Estimates, from a fitted model

ML-estimated enthalpy of formation [eV per atom]:
U2.1Ti0.9O6, -3.59
ThSi3, -0.49
CsUPO2 (P21/c), -2.44
USO5 (P21/m), -2.41
Cs6K2UBi12O25, -1.63
TlU, -0.03
PuNiP5, -0.66
PaI5, -1.01
U2GeH4O10 (Fddd), -2.24
Pu4Re, -0.12
Er4NpB6C5, -0.61
U2H2S7, -1.03
ThGeS4, -1.36
Pu2Ni7, -0.30
ThPt3 (Pm-3m), -1.05